Estimated by a model fitted to DFT

When one As atom in place of a host C atom as a nearest neighbour of the O_i defect in 4H-SiC is calculated with ML-estimated HSE06, the equilibrium binding energy at the valence band's top is -0.5 eV.

When a complex of silicon on the hafnium site and a potassium interstitial in polar orthorhombic HfO2 is calculated with surrogate HSE06 (remark: shallow levels aren't counted), the transition level above valence band (+1/-1) is 4.88 eV.

We ran estimated HSE06 on a N-on-O substitution adjacent to interstitial vanadium in low quartz (silicon dioxide) and found that its binding energy (positive if they attract) (Fermi level at the conduction band's bottom) is -0.3 eV.

When an As atom occupying an Al site paired with N substituting for O in theta-Al2O3 is calculated with ML-estimated HSE06 (remark: shallow levels aren't counted), the location of ε(+1/0) above the valence band edge is 4.21 eV.

When one C atom in an interstitial position adjacent to the Be-on-Ga substitution in monoclinic Ga2O3 is calculated with surrogate HSE06, the binding energy (positive if they attract) (Be_Ga(-1) + C_i(0) → Be_Ga–C_i(-1)) is 0.6 eV.

When interstitial N in the first coordination shell of interstitial Cr in diamond cubic Si (space group Fd-3m) is calculated with ML-predicted HSE06, the binding energy of the 0 complex is 1.89 eV.

We ran ML-estimated r2SCAN on Mg interstitial, q = 0 in SiGe (ordered zinc-blende) and found that its kinetic barrier to long-range diffusion is 1.4 eV.

When one F atom in place of a host N atom next to the Mo_Ga substitutional defect in wurtzite GaN (space group P63mc) is calculated with surrogate HSE06, the pair binding energy at total charge +3 is -0.87 eV.

When the nearest-neighbour pair of Ta occupying one Zr site and Te occupying one O site in monoclinic ZrO2 (space group P21/c) is calculated with ML-predicted HSE06 (remark: shallow levels aren't counted), the transition level above valence band (+1/0) is 4.4 eV.

When a single Fe interstitial paired with substitutional P on the Si site at nearest-neighbour distance in β-Si3N4 is calculated with ML-predicted HSE06, the binding energy for P_Si(-2) + Fe_i(0) → P_Si–Fe_i(-2) is 2.33 eV.

We ran ML-HSE06 on a nearest-neighbor pair of titanium replacing a zirconium atom and antimony at a zirconium site in HfZrO4 (space group Pc) (an ordered alloy) and found that its binding energy at E_F = mid-gap is 0.15 eV.

When Te in interstitial configuration carrying total charge +2 in GeO2 (α-quartz) is calculated with surrogate HSE06, the migration enthalpy is 0.96 eV.